Estimates for ideal, clean interfaces

We ran estimated r²SCAN+rVV10 on BaZnO2 (0001) with a Ba3As2O8 (0001) overlayer and found that its separation work is 1.1 J/m^2.
We ran estimated r²SCAN+rVV10 on Ge (111) with a MgO (100) overlayer and found that its separation work is 0.4 J/m^2.
We ran estimated r²SCAN+rVV10 on WSe2 (0001) with a MoGe2 (100) overlayer (remark: this method failed a lab check: work of separation) and found that its separation work is 0.4 J/m^2.
We ran estimated r²SCAN+rVV10 on SrZnO2 (100) with a PtSn (10-11) overlayer (remark: this method failed a lab check: work of separation) and found that its separation work is 1.1 J/m^2.